amorphous Bi79Si13Zn8 oxide | ML-r²SCAN+rVV10 (remark: a learned potential made the glass) | mass density 7.76 g cm⁻³
BeS(110)/Cu2ZnSnS4(100) junction, lattice match 2 | ML-r²SCAN+rVV10 (remark: this method failed a lab check) | work of separation 0.34 J/m^2